Estimates for ideal, clean interfaces

When the Co(100) (Fm3̄m)/Ta₄N₅(001) (I4/m) interface is calculated with estimated r²SCAN+rVV10, the work of separation W_sep is 2.5 J/m^2.

We ran estimated r²SCAN+rVV10 on Fm-3m Ir(100) on P21/c LaTaO4(001) (remark: this method failed a lab check: work of separation) and found that its work of separation W_sep is 1.07 J/m^2.

We ran estimated r²SCAN+rVV10 on the Zr₃Te(110) (I4̄)/CoAl(110) (Pm3̄m) interface and found that its work of separation W_sep is 3.95 J/m^2.

We ran estimated r²SCAN+rVV10 on the TiN(100) (Fm3̄m)/Hf₂S(0001) (P6₃/mmc) interface and found that its work of separation W_sep is 2.97 J/m^2.

When the La(0001) (P6₃/mmc)/BaTiF₆(112̄0) (R3̄m) interface is calculated with estimated r²SCAN+rVV10 (remark: this method failed a lab check: work of separation), the work of separation W_sep is 1.17 J/m^2.

When P63/mmc AuSn(10-11) on P6/mmm ZrB2(10-11) is calculated with estimated r²SCAN+rVV10, the work of separation W_sep is 2.29 J/m^2.

We ran estimated r²SCAN+rVV10 on I41/amd YSi2(001) on P63/mmc Tb(10-10) and found that its work of separation W_sep is 2.75 J/m^2.

We ran estimated r²SCAN+rVV10 on the CsCl(110) (Pm3̄m)/CaMg₂Sb₂(0001) (P3̄m1) interface and found that its work of separation W_sep is 0.48 J/m^2.

When a Ti(0001)/HfSi₂(111) stack is calculated with estimated r²SCAN+rVV10 (remark: this method has passed no lab check, and failed one on pairs that react), the work of separation W_sep is 4.35 J/m^2.

We ran estimated r²SCAN+rVV10 on the In(101) (I4/mmm)/Zr₃Te(101) (I4̄) interface and found that its work of separation W_sep is 1.97 J/m^2.

We ran estimated r²SCAN+rVV10 on Cd(0001) on Sc2O3(110) (bixbyite structure) (remark: this method failed a lab check: a work of adhesion's change between two substrates) and found that its work of separation W_sep is 0.67 J/m^2.

When P63/mmc Tm(10-10) on Pm-3m TmMg(100) is calculated with estimated r²SCAN+rVV10, the work of separation W_sep is 2.26 J/m^2.

We ran estimated r²SCAN+rVV10 on the Cu₃Au(111) (Pm3̄m)/TaNi₃(010) (Pmmn) interface and found that its work of separation W_sep is 3.71 J/m^2.

When the BaTiO₃(100) (P4mm)/Na₃OCl(100) (Pm3̄m) interface is calculated with estimated r²SCAN+rVV10, the work of separation W_sep is 2 J/m^2.

We ran estimated r²SCAN+rVV10 on the TiW(110) (Fd3̄m) [bcc (110)]/Pb(111) (Fm3̄m) interface and found that its work of separation W_sep is 2.25 J/m^2.

When Pm-3m LaCd(111) on I4/mmm In(101) is calculated with estimated r²SCAN+rVV10, the work of separation W_sep is 1.79 J/m^2.